Q: What does ML-r²SCAN give for Zr<sub>2</sub>AuMo<sub>3</sub> (space group R-3m, rhombohedral) (remark: probably metallic, and in good metals electrons carry most of the heat)?
A: The κ<sub>L</sub>,min is 0.8 W/m·K.

Q: What does ML-r2SCAN+U+rVV10 give for copper(II) hexafluoroantimonate (space group P-1, triclinic)?
A: The κ<sub>L</sub>,min is 0.73 W/m·K.

Q: What does ML-r2SCAN+rVV10 give for GaSn5Se10 (space group R-3) (remark: probably metallic, and in good metals electrons carry most of the heat)?
A: The κ<sub>L</sub>,min is 0.40 W/m·K.

Task: estimate the ML-r²SCAN result for Mg2NiIr2Si (space group Cmcm) (remark: probably metallic, and in good metals electrons carry most of the heat).
Answer: κ<sub>L</sub>,min 1.0 W/m·K